Estimates for ideal, clean interfaces

When tetragonal NiF2(110) with a cubic TbHg(110) overlayer is calculated with ML-r2SCAN+rVV10 (remark: this method failed a lab check: work of separation), the interfacial work of separation is 1.5 J m-2.

When tetragonal Ta2Ni(211) with a tetragonal Ta5Si3(101) overlayer is calculated with ML-r2SCAN+rVV10, the interfacial work of separation is 4.62 J m-2.